Estimated by a model fitted to DFT

formula	method	remark	work of separation [J/m^2]
cubic ZrRu(110) deposited on trigonal IrGe4(10-11)	ML-r2SCAN+rVV10	-	3.27
hexagonal Sr(0001) deposited on cubic MgPd(111)	ML-r2SCAN+rVV10	-	2.4
R-3m KLaTe2(0001) on Fm-3m Li3Sb(111)	ML-r2SCAN+rVV10	-	0.65
B2 HoMg(110) deposited on tetragonal SrTiN2(001)	ML-r2SCAN+rVV10	this method failed a lab check: work of separation	1.3
orthorhombic Nb2B3(010) deposited on tetragonal Nb3Si(110)	ML-r2SCAN+rVV10	-	4.4
cubic ScAl3(110) deposited on bcc Ta(100)	ML-r2SCAN+rVV10	-	3.81
tetragonal CuGaSe2(110) deposited on orthorhombic ZrGeTe4(010)	ML-r2SCAN+rVV10	-	0.31
rhombohedral RbTmS2(10-14) deposited on cubic ScF3(110)	ML-r2SCAN+rVV10	-	0.76
cubic Cu3Au(100) deposited on cubic ScAl3(100)	ML-r2SCAN+rVV10	-	3.38
hexagonal NbSi2(10-10) deposited on trigonal Pr2O2S(01-11)	ML-r2SCAN+rVV10	this method failed a lab check: work of separation	1.48
tetragonal TaO2(100) deposited on MAX-phase Zr2InN(0001)	ML-r2SCAN+rVV10	-	2.95
hexagonal Co(0001) deposited on fcc Al(100)	ML-r2SCAN+rVV10	-	3.75
AlB2-type YSi2(11-20) deposited on trigonal Co2AlSi2(0001)	ML-r2SCAN+rVV10	-	2.45
rhombohedral RbTmO2(10-14) deposited on rhombohedral RbLuSe2(10-14)	ML-r2SCAN+rVV10	-	0.68
hexagonal LiO(0001) deposited on monoclinic SrAl4O7(100)	ML-r2SCAN+rVV10	-	1.02
C2/m NbTe2(10-1) on Im-3m W(100)	ML-r2SCAN+rVV10	-	2.78